Estimates, from a fitted model

Parameter used for Sb2Se2.9S0.1 — ML-estimated thermal conductivity λ: 0.74 W/(m K)
Ni$_{4}$Nd$_{4}$Zn$_{3}$PtO$_{15}$ / ML-estimated average volume per atom / 11.3 Å^3